Crystal  Space group  System  Method  Remark  Result
glassy Ge23Sb6Al9As46S16  -  -  ML-r²SCAN+D3  a learned potential made the glass  predicted electronic gap not counting tail states 1.44 eV
Pb2BeO3  Cmc21  -  ML-DFT (r2SCAN)  -  electronic dielectric permittivity εel (r2SCAN meta-GGA) 5.33
amorphous B74Ti11Hf8Al7 oxide  -  -  ML-r²SCAN+rVV10  a learned potential made the glass  mass density ρm 2.82 g/cm^3
AlGaN2(000-1)–Mo3Ga interface  -  -  ML-r²SCAN with HSE06 band edges  this method failed a lab check  n-type barrier height 1.92 eV
arsenic telluride (As2Te3)  C2/m  substitutional Ni impurity at the As site  ML-r²SCAN+rVV10 with HSE06 band edges  further charges may be stable  E(0/-1) - E_VBM 0.31 eV
Cs4Ru(NO2)6  P2221  -  ML-hybrid DFT (HSE06)  -  ε∞ 2.49
amorphous SiO2/HfO2 with an oxide layer of 75% B and 25% Pb  -  -  ML-DFT (r2SCAN)  a learned potential made the glass; this method failed a lab check; the HfO2 is largely crystalline  threshold voltage shift ΔVth -0.513 V
Ti3Si4  Cmcm  -  ML-DFT (r2SCAN)  -  average linear thermal expansivity at room temperature 9.1 10⁻⁶/K